| Crystal | Space group | Case | Theory | Remark | Result |
|---|---|---|---|---|---|
| In$_{2}$TeSe$_{2}$ | R3m | - | ML-DFT (r2SCAN) | - | K$_{0}$ 23.3 GPa |
| Mn (manganese) | Im$\bar{3}$m | isolated Si solute atom | ML-DFT (r2SCAN) | - | ΔH$_{sol}$ (elemental solute reference) -0.81 eV |
| MoMg deposited on a-HfO$_{2}$ | - | - | ML-DFT (r2SCAN) | a learned potential made the glass; this method failed a lab check | gate electrode EWF 3.33 eV |
| GaAs5Se6 | C2/m | - | ML-hybrid DFT (HSE06) | - | predicted band gap E$_{g}$ 0.19 eV |
| Mo (molybdenum) | P6$_{3}$/mmc | isolated Ge solute atom | ML-DFT (r2SCAN) | - | ΔH$_{sol}$ (elemental solute reference) -0.11 eV |
| CsAgMnCl4 | P21/m | - | ML-r²SCAN+U+rVV10 | - | hole effective mass m$_{h}$* 3.04 m_e |
| amorphous B73Ge27 oxide | - | - | ML-r²SCAN with HSE06's shift | a learned potential made the glass; this method failed a lab check | predicted Tauc gap 6.29 eV |
| Zn$_{2}$SnO$_{4}$(100) (Imma) [spinel (110)]/BiS$_{2}$(10$\bar{1}$) (C2/m) heterostructure | - | - | ML-r²SCAN+rVV10 with HSE06 band edges | - | valence-band offset (Zn$_{2}$SnO$_{4}$ minus BiS$_{2}$) -1.67 eV |
| RhCuScTe$_{2}$Se | Cmcm | diffusion of interstitial copper, ion charge: 1, path: the easiest | ML-HSE06 on a learned potential's paths | - | activation energy for migration 0.26 eV |
| Sr$_{3}$Mn$_{2}$Pt$_{2}$O$_{12}$ (strontium manganese platinum oxide) | P1 | - | ML-r²SCAN+U | - | formation energy from the elements -1.83 eV atom⁻¹ |
| R-3m CdCl2(0001) on Pca21 HfO2(100) | - | - | ML-r²SCAN+rVV10 with HSE06 band edges | - | valence-band offset (CdCl$_{2}$ minus HfO$_{2}$) -0.32 eV |
| La$_{2}$CaPt$_{3}$Si$_{4}$ (lanthanum calcium platinum silicide) | P$\bar{4}$m2 | - | ML-DFT (r2SCAN) | - | shear modulus 52 GPa |
| Y$_{2}$Pd$_{9}$Sb (yttrium palladium antimonide) | P4/mmm | (001) facet | an ML model of the study of adsorption in HSE06 (starting from r²SCAN's structures) | - | HSE06 adsorption energy of CO -1.75 eV |
| EuSn$_{5}$Pb$_{2}$Br$_{16}$ (europium tin lead bromide) | Cm | - | ML-HSEsol | - | formation energy from the elements -1.01 eV atom⁻¹ |
| ZnAuPS$_{4}$ | I$\bar{4}$ | neutral vacant zinc site (VZn), at the Zn-rich extreme | ML-r²SCAN+rVV10 | - | E$_{f}$ 2.95 eV |
| Ag2MgGeTe4 | I-42m | N on Te's site | ML-hybrid DFT (HSE06) | further charges may be stable | trap level E$_{t}$ − E$_{v}$ (0/1-) 0.06 eV |
| Ca$_{2}$OSe | Pnma | - | ML-r²SCAN+rVV10 | - | K$_{0}$ 62 GPa |
| copper containing dissolved gold at 700 kelvin | - | - | ML-DFT (r2SCAN) | - | grain boundary segregation free energy -0.32 eV |
| crystalline Mo$_{3}$WN$_{4}$ deposited on a-HfO$_{2}$, with 7 O/nm² at the interface | - | - | ML-DFT (r2SCAN) | a learned potential made the glass; this method failed a lab check | gate electrode EWF 5.35 eV |
| Fe$_{3}$Sn deposited on a-HfSiO$_{4}$ | - | - | ML-DFT (r2SCAN) | a learned potential made the glass; this method failed a lab check | gate electrode EWF 4.65 eV |
| Cu1 Mg1 O4 | P-1, no. 2 | (001) surface, from the bulk band edges | ML-hybrid DFT (HSE06) | - | ionization potential (IP) 7.19 eV |
| melt-quenched amorphous zinc tantalum aluminum oxynitride (Ta/(Zn+Ta+Al) = 0.15, Al/(Zn+Ta+Al) = 0.06, N/(N+O) = 0.5) | - | - | ML-r²SCAN+rVV10 | a learned potential made the glass | ρ 6.21 g/cm³ |
| MoRh$_{5}$AuSe$_{9}$ (molybdenum rhodium gold selenide) | P4/m | - | ML-r²SCAN+rVV10 | - | formation energy from the elements -0.41 eV atom⁻¹ |
| Ca$_{2}$Nb$_{2}$O$_{7}$ (calcium pyroniobate) | Imma | - | an ML model of a calculation of effective masses (r²SCAN on HSE06's structure, without spin-orbit coupling) | - | mean hole effective mass m$_{h}$* 2.26 m_e |
| TbTi15Bi2P9Ir2 | Pmmm | - | ML-DFT (r2SCAN) | 4f levels left out | predicted band gap E$_{g}$ 0.00 eV |
| melt-quenched amorphous Ge$_{0.08}$As$_{0.15}$Te$_{0.16}$Se$_{0.61}$ | - | - | ML-hybrid DFT (HSE06) | a learned potential made the glass | predicted E$_{g}$ (without band tails) 1.95 eV |
| As2O5 | P41212 | Si on As's site | ML-hybrid DFT (HSE06) | further charges may be stable | trap level E$_{t}$ − E$_{v}$ (1+/0) 0.02 eV |
| GeF$_{2}$(100) (P2$_{1}$2$_{1}$2$_{1}$)/Bi$_{2}$O$_{2}$Se(103) (I4/mmm) stack | - | - | ML-r²SCAN+rVV10 | this method failed a lab check | work of separation per unit area 0.58 J/m^2 |
| LiGaSn$_{7}$ intermetallic | P4$_{2}$/nnm | - | ML-r²SCAN+rVV10 | - | formation energy from the elements 0.03 eV atom⁻¹ |
| Mg$_{3}$Sc$_{2}$N$_{4}$ (magnesium scandium nitride) | P$\bar{3}$m1 | - | ML-hybrid DFT (HSE06) | - | clamped-ion dielectric permittivity ε(∞) 6.30 |
| HfPd$_{3}$ in contact with AlN(0001) | - | - | ML-r²SCAN with HSE06 band edges | this method failed a lab check | n-type Schottky barrier height 2.84 eV |
| SrS$_{2}$(112) (I4/mcm)/LaSF(001) (P4/nmm) heterostructure | - | - | ML-r²SCAN+rVV10 with HSE06 band edges | - | valence-band offset (SrS$_{2}$ minus LaSF) 1.75 eV |